Machine-learning estimates for known or invented materials

Calculations on Lu2Zn4PdSn3 in P-4m2 with ML-r2SCAN meta-GGA yield an ε_2^inter(1.25 eV) of 27.1. With ML-r2SCAN meta-GGA, we obtain for Sr4CuPt in P4/mmm an ε_2^inter(1.25 eV) of 25.8. With ML-r2SCAN meta-GGA, we obtain for SrV2Rh3 in P4/mmm an ε_2^inter(1.25 eV) of 39.0. With ML-r2SCAN meta-GGA, we obtain for SeCu4Si in C2/m an ε_2^inter(1.25 eV) of 21.2. With ML-r2SCAN meta-GGA, we obtain for Gd6C2SeF3 in C2/m an ε_2^inter(1.25 eV) of 12.7. Calculations on LaCu5 in Cmmm with ML-r2SCAN+rVV10 yield an ε_2^inter(1.25 eV) of 28.1. With ML-r2SCAN meta-GGA, we obtain for Ta3Al6Co2Cu4Au3 in P4/mmm an ε_2^inter(1.25 eV) of 31.1. Calculations on Sb6InGa6 in Immm with ML-r2SCAN meta-GGA yield an ε_2^inter(1.25 eV) of 38.2. Calculations on Sr2Ge6Zn3 in P-62m with ML-r2SCAN meta-GGA yield an ε_2^inter(1.25 eV) of 16.3. Calculations on Zn24SnRh6I2 in P63/mmc with ML-r2SCAN meta-GGA yield an ε_2^inter(1.25 eV) of 28.5. With ML-r2SCAN meta-GGA, we obtain for CaZrNi2P2 in C2/m an ε_2^inter(1.25 eV) of 17.6. Calculations on CaAu11In in C2/m with ML-r2SCAN meta-GGA yield an ε_2^inter(1.25 eV) of 28.7. With ML-r2SCAN meta-GGA, we obtain for Y3In3Ga16CuSn in P6/mmm an ε_2^inter(1.25 eV) of 62. With ML-r2SCAN meta-GGA, we obtain for Mn2IrPd in P4/mmm an ε_2^inter(1.25 eV) of 30.3. With ML-r2SCAN meta-GGA, we obtain for BaZn3Ge4 in P4/mmm an ε_2^inter(1.25 eV) of 18.9. With ML-r2SCAN+U, we obtain for Mn3Cd3Mo6AsO4 in P1 an ε_2^inter(1.25 eV) of 19.3. With ML-r2SCAN meta-GGA, we obtain for Ge4YbRu in P4/mmm an ε_2^inter(1.25 eV) of 31.3. Calculations on ZrV2N in P4/nmm with ML-r2SCAN meta-GGA yield an ε_2^inter(1.25 eV) of 31.8. With ML-r2SCAN meta-GGA, we obtain for SrMg2PtZn in I4mm an ε_2^inter(1.25 eV) of 24.5. With ML-r2SCAN meta-GGA, we obtain for AgMg4In2 in P42/mnm an ε_2^inter(1.25 eV) of 53.2. Calculations on Ti12Ir3Sb in Fm-3 with ML-r2SCAN meta-GGA yield an ε_2^inter(1.25 eV) of 39.0. With ML-r2SCAN meta-GGA, we obtain for Mn24CuGe8B3 in P-6m2 an ε_2^inter(1.25 eV) of 29.1. With ML-r2SCAN meta-GGA, we obtain for Ti2TaAu in C2 an ε_2^inter(1.25 eV) of 39.8. With ML-r2SCAN meta-GGA, we obtain for La13Zn2Sb21Rh7N in P-1 an ε_2^inter(1.25 eV) of 19.7. Calculations on Ca9Cu2Hg2Pt16 in P-43m with ML-r2SCAN+rVV10 yield an ε_2^inter(1.25 eV) of 30.1. Calculations on Al3Ga2Fe10W5 in P4/mmm with ML-r2SCAN meta-GGA yield an ε_2^inter(1.25 eV) of 33.8. With ML-r2SCAN meta-GGA, we obtain for Pt3P4 in R-3m an ε_2^inter(1.25 eV) of 23.4. With ML-r2SCAN+rVV10, we obtain for Ba4AgTe3 in Pmmm an ε_2^inter(1.25 eV) of 2.21. Calculations on BaOSn3 in I4mm with ML-r2SCAN meta-GGA yield an ε_2^inter(1.25 eV) of 15.0. With ML-r2SCAN meta-GGA, we obtain for MnCoGa5 in P4/mmm an ε_2^inter(1.25 eV) of 26.1. Calculations on Nb2PdAs3 in P6_3/mmc with ML-r2SCAN meta-GGA yield an ε_2^inter(1.25 eV) of 26.5. Calculations on Y2HfAs3 in Immm with ML-r2SCAN meta-GGA yield an ε_2^inter(1.25 eV) of 5.06.